Machine-learning estimates, not calculations

HfZrO4 (space group Pc), Te_O substitutional defect immediately neighbouring one S atom in place of a host O atom, an ordered alloy by ML-predicted HSE06 → binding energy (positive if they attract) (between neutral defects) 0.56 eV
3C-SiC, chlorine atom at an interstitial site paired with a Cu_i interstitial by ML-predicted HSE06 → charge-neutral pair binding energy 1.56 eV